Estimated by a model fitted to DFT

Calculations on silver on a lattice site complexed with a cobalt interstitial in c-Si with ML-predicted HSE06 (remark: shallow levels aren't counted) yield an ε(+/0) − E_v of 0.39 eV.
With estimated HSE06, we obtain for B on Hf's site next to In on Hf's site in monoclinic HfO2 (P21/c) (remark: shallow levels aren't counted) an ε(3-/4-) − E_v of 5.61 eV.
Calculations on a hafnium atom occupying a gallium lattice site complexed with a rhenium atom occupying a gallium lattice site in beta-Ga2O3 (C2/m, No. 12) with estimated HSE06 (remark: shallow levels aren't counted) yield an ε(2+/+) − E_v of 3.17 eV.
Calculations on C on O's site next to interstitial Li in α-Al2O3 (R-3c) with ML-predicted HSE06 (remark: shallow levels aren't counted) yield an ε(3+/+) − E_v of 2.47 eV.